Surrogate-model predictions

ZrTe3(001) deposited on BaO2(001) / estimated r²SCAN+rVV10 (remark: this method failed a lab check: work of separation) / work of separation 0.4 J/m²
ZnSnP2(101) deposited on SrMoO4(101) / estimated r²SCAN+rVV10 / work of separation 0.53 J/m²
Pt2Ge3(100) deposited on LaOF(101) / estimated r²SCAN+rVV10 (remark: this method failed a lab check: work of separation) / work of separation 0.79 J/m²
PtCoO2(01-12) deposited on TiB2(10-11) / estimated r²SCAN+rVV10 / work of separation 2.87 J/m²
ScRh3(100) deposited on HfW2(111) / estimated r²SCAN+rVV10 / work of separation 6.22 J/m²
ZrRh3(110) deposited on Bi2O2Se(103) / estimated r²SCAN+rVV10 (remark: this method failed a lab check: work of separation) / work of separation 2.15 J/m²
Ta-terminated Ta2B(001) covered by Ir(111) / estimated r²SCAN+rVV10 (remark: this method has passed no lab check, and failed one on pairs that react) / work of separation 6.14 J/m²
Al(100) deposited on CsICl2(11-20) / estimated r²SCAN+rVV10 (remark: this method failed a lab check: work of separation) / work of separation 0.46 J/m²
LuIr2(111) deposited on rhombohedral LaAlO3(0001) / estimated r²SCAN+rVV10 (remark: this method failed a lab check: work of separation) / work of separation 1.9 J/m²
In(110) deposited on As2Te3(100) / estimated r²SCAN+rVV10 (remark: this method failed a lab check: work of separation) / work of separation 0.46 J/m²
P4/mmm CuAu(101) on P21/c MoO2(010) / estimated r²SCAN+rVV10 / work of separation 0.88 J/m²
Im-3m K(100) on Pnma MoGe2(101) / estimated r²SCAN+rVV10 / work of separation 1.25 J/m²
Hf3Ge(100) deposited on IrGe(001) / estimated r²SCAN+rVV10 / work of separation 4.41 J/m²
YGe3(010) deposited on AuZn(111) / estimated r²SCAN+rVV10 / work of separation 2.83 J/m²
Ir(111) on Si-ended Mo5Si3(110) (W5Si3 structure) / estimated r²SCAN+rVV10 (remark: this method has passed no lab check, and failed one on pairs that react) / work of separation 4.28 J/m²
RuAl(111) deposited on Ag3Sn(001) / estimated r²SCAN+rVV10 / work of separation 3.25 J/m²
Hf3AlN(021) deposited on MgGeO3(110) / estimated r²SCAN+rVV10 (remark: this method failed a lab check: work of separation) / work of separation 1.94 J/m²
Sc2C(0001) deposited on SrY2O4(100) / estimated r²SCAN+rVV10 (remark: this method failed a lab check: work of separation) / work of separation 1.1 J/m²
I4/mcm W2B(001) on Fm-3m TbN(100) / estimated r²SCAN+rVV10 (remark: this method failed a lab check: work of separation) / work of separation 3.25 J/m²
CaAg(001) deposited on BaNbO3(100) / estimated r²SCAN+rVV10 / work of separation 1.57 J/m²
Nb5Ge3(110) deposited on Ni3Si(110) / estimated r²SCAN+rVV10 / work of separation 5 J/m²
Nb(100) deposited on MoO3(100) / estimated r²SCAN+rVV10 (remark: this method failed a lab check: work of separation) / work of separation 3.49 J/m²
Mg(10-11) deposited on Pt2Ge(11-21) / estimated r²SCAN+rVV10 / work of separation 2.89 J/m²
ZrH2(101) deposited on Ag(111) / estimated r²SCAN+rVV10 / work of separation 1.83 J/m²
VN(110) covered by Ir(111) / estimated r²SCAN+rVV10 (remark: this method has passed no lab check, and failed one on pairs that react) / work of separation 3.65 J/m²
MgCO3(10−14) covered by Fe(110) / estimated r²SCAN+rVV10 (remark: this method failed a lab check: a work of adhesion's change between two substrates) / work of separation 0.64 J/m²
GdSb(100) deposited on Sc2O2S(0001) / estimated r²SCAN+rVV10 (remark: this method failed a lab check: work of separation) / work of separation 0.97 J/m²
SrPd2(100) deposited on SiO2(001) (P41212) / estimated r²SCAN+rVV10 (remark: this method failed a lab check: work of separation) / work of separation 2.15 J/m²
hexagonal NbN(10-10) deposited on Rh2S3(001) / estimated r²SCAN+rVV10 (remark: this method failed a lab check: work of separation) / work of separation 0.77 J/m²
P63/mmc Nb2GaC(0001) on R-3m RbDyO2(0001) / estimated r²SCAN+rVV10 (remark: this method failed a lab check: work of separation) / work of separation 0.54 J/m²
OsAl2(001) deposited on YNiBi(100) / estimated r²SCAN+rVV10 / work of separation 2.28 J/m²
CuAu3(100) deposited on TmAu(100) / estimated r²SCAN+rVV10 / work of separation 3.43 J/m²